Estimated by a model fitted to DFT

ML-predicted r²SCAN+rVV10 run on tetragonal FeNi (001)/A15 Nb3Au (100) finished: work of separation W_sep = 4.31 J/m^2
ML-predicted r²SCAN+rVV10 run on Mn5Si3-type Y5Si3 (10-10)/hexagonal Re (10-11) finished: work of separation W_sep = 4.45 J/m^2
ML-predicted r²SCAN+rVV10 run on cubic ScSb (100)/rhombohedral PdCoO2 (01-12) finished: work of separation W_sep = 2.05 J/m^2
ML-predicted r²SCAN+rVV10 run on rock-salt InTe (110)/rhombohedral KPrS2 (10-14) (remark: this method failed a lab check: work of separation) finished: work of separation W_sep = 0.48 J/m^2
ML-predicted r²SCAN+rVV10 run on interface between Cd (0001) and fluorite-structured BaF2 (111) (remark: this method failed a lab check: a work of adhesion's change between two substrates) finished: work of separation W_sep = 0.39 J/m^2
ML-predicted r²SCAN+rVV10 run on monoclinic TaSe3 (001)/monoclinic BaBiO3 (111) (remark: this method failed a lab check: work of separation) finished: work of separation W_sep = 0.86 J/m^2
ML-predicted r²SCAN+rVV10 run on bcc Cr (100)/α-MoGe2 (101) finished: work of separation W_sep = 3.22 J/m^2
ML-predicted r²SCAN+rVV10 run on hexagonal Be (0001)/tetragonal W2B (101) finished: work of separation W_sep = 4.56 J/m^2
ML-predicted r²SCAN+rVV10 run on cubic La (100)/hexagonal WB2 (0001) finished: work of separation W_sep = 3.65 J/m^2
ML-predicted r²SCAN+rVV10 run on orthorhombic ScGe2 (010)/orthorhombic Bi2S3 (100) (remark: this method failed a lab check: work of separation) finished: work of separation W_sep = 1.49 J/m^2
ML-predicted r²SCAN+rVV10 run on tetragonal Mn2Au (110)/fcc Ag (110) finished: work of separation W_sep = 1.97 J/m^2
ML-predicted r²SCAN+rVV10 run on trigonal Co2AlSi2 (0001)/orthorhombic RbO (011) (remark: this method failed a lab check: work of separation) finished: work of separation W_sep = 0.59 J/m^2
ML-predicted r²SCAN+rVV10 run on P-62m Pd2Ge(10-10) on I4/m Ti5Se4(100) finished: work of separation W_sep = 1.34 J/m^2
ML-predicted r²SCAN+rVV10 run on TiO2 (101) (P4_2/mnm)/monoclinic CaGa4O7 (100) finished: work of separation W_sep = 2.09 J/m^2
ML-predicted r²SCAN+rVV10 run on trigonal TiTe2 (0001)/hexagonal Pt2Si3 (0001) finished: work of separation W_sep = 1.38 J/m^2
ML-predicted r²SCAN+rVV10 run on orthorhombic Sr3GeO (100)/rock-salt HoN (100) finished: work of separation W_sep = 0.78 J/m^2
ML-predicted r²SCAN+rVV10 run on C2/m Pt3Si(11-1) on Pm-3m LaSn3(110) finished: work of separation W_sep = 2.51 J/m^2
ML-predicted r²SCAN+rVV10 run on F-43m ZnS(110) on Fm-3m SnTe(100) finished: work of separation W_sep = 0.28 J/m^2
ML-predicted r²SCAN+rVV10 run on orthorhombic GdAlO3 (001)/monoclinic ScTaO4 (110) finished: work of separation W_sep = 2.41 J/m^2
ML-predicted r²SCAN+rVV10 run on interface between Al3Sc (111) and ruthenium diboride-structured OsB2 (210) (remark: this method has passed no lab check, and failed one on pairs that react) finished: work of separation W_sep = 2.97 J/m^2
ML-predicted r²SCAN+rVV10 run on zinc-blende ZnTe (100)/tetragonal InGaAs2 (001) [zincblende (100)] finished: work of separation W_sep = 1.09 J/m^2
ML-predicted r²SCAN+rVV10 run on Fm-3m Na2O(111) on Immm CsO(010) finished: work of separation W_sep = 0.3 J/m^2
ML-predicted r²SCAN+rVV10 run on rhombohedral CuAlO2 (01-12)/tetragonal ThOS (001) finished: work of separation W_sep = 0.52 J/m^2
ML-predicted r²SCAN+rVV10 run on Fd-3m YIr2(100) on Fm-3m InTe(110) finished: work of separation W_sep = 2.02 J/m^2